Surrogate-model predictions

V3B4(110) [Immm] deposited on Sn(100) [I41/amd] was studied in estimated r2SCAN+rVV10, where its work of separation equals 2.4 J/m². Within estimated r2SCAN+rVV10, the Zn(0001)/Ti-ended Ti5Si3(0001) interface (remark: this method has passed no lab check, and failed one on pairs that react) is found to have a work of separation of 3 J/m². YSi(010) [Cmcm] deposited on Dy(10-11) [P63/mmc] was studied in estimated r2SCAN+rVV10, where its work of separation equals 1.7 J/m². R-3c LaAlO3(0001) on R-3m B6O(0001) was studied in estimated r2SCAN+rVV10, where its work of separation equals 2.6 J/m². P63/mmc Tb(10-11) on Pm-3m RuAl(111) was studied in estimated r2SCAN+rVV10, where its work of separation equals 4.4 J/m². Within estimated r2SCAN+rVV10, NbP(103) [I41md] deposited on Mo2GaC(0001) [P63/mmc] is found to have a work of separation of 4.4 J/m². Pbcn Rh2S3(100) on P213 FeSi(100) was studied in estimated r2SCAN+rVV10, where its work of separation equals 2.5 J/m². Fm-3m Fe3Si(100) on C2/m Ni3Sn4(100) was studied in estimated r2SCAN+rVV10, where its work of separation equals 3.8 J/m². V3Ge(100) [Pm-3n] deposited on NbO(100) [Pm-3m] was studied in estimated r2SCAN+rVV10, where its work of separation equals 3.8 J/m². Within estimated r2SCAN+rVV10, P63/mmc ZrNi3(0001) on Pnma BaI2(001) (remark: this method failed a lab check: work of separation) is found to have a work of separation of 0.9 J/m². CuZn(110) on HfN(001) (rock salt structure) was studied in estimated r2SCAN+rVV10 (remark: this method has passed no lab check, and failed one on pairs that react), where its work of separation equals 2.5 J/m². Within estimated r2SCAN+rVV10, ThTe(111) [Pm-3m] deposited on TiAl3(101) [I4/mmm] is found to have a work of separation of 2.7 J/m². Ti(0001) on LiNbO3(11−20) (lithium niobate structure) was studied in estimated r2SCAN+rVV10 (remark: this method failed a lab check: a work of adhesion's change between two substrates), where its work of separation equals 3.5 J/m². Within estimated r2SCAN+rVV10, Cu2GeTe3(101) [Imm2] deposited on BaSiF6(11-20) [R-3m] (remark: this method failed a lab check: work of separation) is found to have a work of separation of 0.3 J/m². CuAu(110) [P4/mmm] deposited on Mg3Sb2(10-11) [P-3m1] was studied in estimated r2SCAN+rVV10 (remark: this method failed a lab check: work of separation), where its work of separation equals 1.4 J/m². Within estimated r2SCAN+rVV10, P-6m2 MoP(10-10) on C2/m Ni3Sn4(20-1) is found to have a work of separation of 2 J/m². CsAgO(101) [I4/m] deposited on Ba5Nb4O15(0001) [P-3m1] was studied in estimated r2SCAN+rVV10, where its work of separation equals 0.6 J/m². Within estimated r2SCAN+rVV10, CsF(100) [Fm-3m] deposited on LiH(100) [Fm-3m] is found to have a work of separation of 0.3 J/m². Within estimated r2SCAN+rVV10, Ti2O3(11-20) [R-3c] deposited on Nb4N5(100) [I4/m] is found to have a work of separation of 1.8 J/m². Within estimated r2SCAN+rVV10, TiO(201) [C2/m] deposited on LaInO3(100) [Pnma] (remark: this method failed a lab check: work of separation) is found to have a work of separation of 2.5 J/m². Within estimated r2SCAN+rVV10, NiAs(10-10) [P63/mmc] deposited on CuGaSe2(101) [I-42d] (remark: this method failed a lab check: work of separation) is found to have a work of separation of 0.7 J/m². Within estimated r2SCAN+rVV10, P63/mmc Zr3Al3C5(0001) on I41md TaP(101) is found to have a work of separation of 2.8 J/m². Within estimated r2SCAN+rVV10, Ti6O(0001) [P-31c] deposited on YCu5(0001) [P6/mmm] is found to have a work of separation of 4.3 J/m². MnPd(001) [P4/mmm] deposited on Pt2Si3(10-10) [P63/mmc] was studied in estimated r2SCAN+rVV10, where its work of separation equals 3.3 J/m². Within estimated r2SCAN+rVV10, YAg(100) [Pm-3m] deposited on Cu3Al(100) [Pmmn] is found to have a work of separation of 2.8 J/m². P42/mnm RuO2(110) on Cmcm YSi(010) was studied in estimated r2SCAN+rVV10, where its work of separation equals 3.3 J/m². the Al(001)/BeO(10−10) interface was studied in estimated r2SCAN+rVV10 (remark: this method failed a lab check: a work of adhesion's change between two substrates), where its work of separation equals 0.4 J/m². Pd(100) [Fm-3m] deposited on PdCoO2(0001) [R-3m] was studied in estimated r2SCAN+rVV10, where its work of separation equals 4 J/m². R-3m Pt3Te4(0001) on P42/mmc PtS(100) was studied in estimated r2SCAN+rVV10 (remark: this method failed a lab check: work of separation), where its work of separation equals 1.1 J/m². Within estimated r2SCAN+rVV10, ScAl3(100) [Pm-3m] deposited on CaO(100) [Fm-3m] (remark: this method failed a lab check: work of separation) is found to have a work of separation of 0.8 J/m². FeSi(110) [P213] deposited on Ba2ZrS4(101) [I4/mmm] was studied in estimated r2SCAN+rVV10, where its work of separation equals 0.9 J/m². Fm-3m NdN(100) on Pm-3m LaAlO3(100) was studied in estimated r2SCAN+rVV10, where its work of separation equals 2.6 J/m².